Estimates for ideal, clean interfaces

{"compound": "CaCd2P2(10-11) [P-3m1]/OsSb2(010) [Pnnm] stack", "method": "ML-estimated r2SCAN+rVV10", "work per unit area to separate the interface into two free surfaces [J/m2]": 0.67}
{"compound": "KMgF3(100) [Pm-3m]/Bi2SiO5(100) [Cmc2_1] stack", "method": "ML-estimated r2SCAN+rVV10", "work per unit area to separate the interface into two free surfaces [J/m2]": 1.04}
{"compound": "Nb5N6(0001) [P6_3/mcm]/Ta2C(0001) [P-3m1] stack", "method": "ML-estimated r2SCAN+rVV10", "work per unit area to separate the interface into two free surfaces [J/m2]": 2.33}
{"compound": "SrPd2(110) [Fd-3m]/LaPt2(110) [Fd-3m] stack", "method": "ML-estimated r2SCAN+rVV10", "work per unit area to separate the interface into two free surfaces [J/m2]": 3.23}
{"compound": "Co2MnSi(110) [Fm-3m]/Ta2C(0001) [P-3m1] stack", "method": "ML-estimated r2SCAN+rVV10", "work per unit area to separate the interface into two free surfaces [J/m2]": 4.93}
{"compound": "Zn(0001) [P6_3/mmc]/MgAg(100) [Pm-3m] stack", "method": "ML-estimated r2SCAN+rVV10", "work per unit area to separate the interface into two free surfaces [J/m2]": 1.59}
{"compound": "ScAs(100) [Fm-3m]/Ni3S2(01-12) [R32] stack", "method": "ML-estimated r2SCAN+rVV10", "work per unit area to separate the interface into two free surfaces [J/m2]": 2.11}
{"compound": "Fm-3m NaBr(110) on P4/nmm LaCuOSe(102)", "method": "ML-estimated r2SCAN+rVV10", "work per unit area to separate the interface into two free surfaces [J/m2]": 0.59}